| formula | symmetry | functional | remark | result |
|---|---|---|---|---|
| AlSnTaO6 | Pbcn | ML-DFT (r2SCAN) | - | electron effective mass along [001] 0.8 m_0 |
| HfSiO4(101) (I4_1/amd) with a Ti2N(111) (P4_2/mnm) overlayer | - | ML-r2SCAN+rVV10 with HSE06 band edges | this method failed a lab check | hole barrier height 4.9 eV |
| Zr2Sc3Co2GeIr6 | P-6m2 | ML-DFT (r2SCAN) | - | absolute spin polarisation at the Fermi level 1 % |
| Ba2MnSe3 | Cmcm | ML-r2SCAN+rVV10 | - | m*_DOS,h 4 m_0 |
| ZrTa5C5 | Cm | ML-DFT (r2SCAN) | - | density 13 g/cc |
| PbHf2O6 | P321 | ML-DFT (r2SCAN) | - | K 180 GPa |
| C12Cl16AgBF4N4O2 | P-4 | ML-r2SCAN+rVV10 | - | m*_DOS,h 11 m_0 |
| YSc3Pd2S2 | Cmcm | ML-DFT (r2SCAN) | - | square root of the mean-square Fermi velocity 3.4 ×10⁵ m/s |